Machine-learning estimates, not calculations

hexagonal GeO2, complex of Sn on the Ge site and a Cu interstitial / surrogate HSE06 / binding energy, neutral complex from neutral partners 0.5 eV
diamond cubic Si, first-neighbour pair formed by interstitial Li and substitutional Cl on the Si site / surrogate HSE06 / binding energy (positive if they attract) (Fermi level at the valence band's top) -0.6 eV
α-Al2O3, complex of K replacing an Al atom and a Sn atom occupying an Al site / ML-HSE06 / binding energy (positive if they attract) (K_Al(-2) + Sn_Al(+1) → K_Al–Sn_Al(-1)) 1.12 eV
wurtzite GaN [P63mc], F substituting for N immediately neighbouring a single Ba atom replacing Ga / surrogate HSE06 / binding energy (positive if they attract) (Ba_Ga(-1) + F_N(0) → Ba_Ga–F_N(-1)) 1.52 eV
monoclinic Ga₂O₃, pair made of an interstitial vanadium atom and Cu incorporated on the Ga sublattice / ML-predicted HSE06 / complex binding energy for Cu(Ga)²⁻ + vanadiumᵢ⁺ → (Cu(Ga)-vanadiumᵢ)⁻ (positive if bound) 1.65 eV
Si2N2O [Cmc21], Cl substituting for O in the first coordination shell of one In atom in place of a host Si atom / estimated HSE06 / association energy for Cl_O(+1) + In_Si(-1) → Cl_O–In_Si(0) 1.42 eV
monoclinic HfO2, La on the Hf sublattice with F on the O sublattice as its nearest neighbour / estimated HSE06 / energy released by the reaction F_O(+1) + La_Hf(-1) → F_O–La_Hf(0) 0.56 eV
α-quartz SiO2, Sn_Si-V_O pair / surrogate HSE06 / neutral-state association energy 1.89 eV